Rough figures, taken from calculations and perturbed at random

[approximate HSE06] HfO2 [Pca21], C_O-Y_Hf pair (remark: the host may rearrange around C_O–Y_Hf(+5); C_O–Y_Hf(+5) may not be converged; the host may rearrange around C_O–Y_Hf(+3)): +5/+3 transition level relative to the CBM (downward) = 3.65 eV